Estimates from a network trained on simulations for possibly hypothetical materials (not first-principles results):

- VNi₃ on an InP(110) substrate: ML-r²SCAN with HSE06 band edges (remark: this method failed a lab check) Schottky barrier height for electrons 0.3 eV
- Cu(Fe) alloy at 400 K: ML-r2SCAN meta-GGA intergranular segregation free energy -0.2 eV
- glassy Si–W–Al–Hf–O (11.4 at.% Si, 8.6 at.% W, 7.6 at.% Al, 4.1 at.% Hf and 68.3 at.% O): ML-r²SCAN+rVV10 (remark: a learned potential made the glass) Young's modulus E 58 GPa
- fcc Cu, dilute Ni impurity: ML-r2SCAN meta-GGA enthalpy of solution from the pure element 0.1 eV